KI(100) contacted by BaNbO₃(110) was studied in ML-r²SCAN+rVV10 with HSE06 band edges (remark: this method failed a lab check), where its electron Schottky barrier equals 0.89 eV.
Within ML-r²SCAN+rVV10 with HSE06 band edges, Sr₂B₂O₅(001) contacted by TiC(100) (remark: this method failed a lab check) is found to have an electron Schottky barrier of 2.51 eV.
Within ML-r²SCAN+rVV10 with HSE06 band edges, AlInN₂(100) [wurtzite (11-20)] contacted by hexagonal C(0001) (remark: this method failed a lab check) is found to have an electron Schottky barrier of 1.41 eV.
Within ML-r²SCAN+rVV10 with HSE06 band edges, tetragonal PbTiO₃(100) contacted by LaMg(110) (remark: this method failed a lab check) is found to have an electron Schottky barrier of 0.15 eV.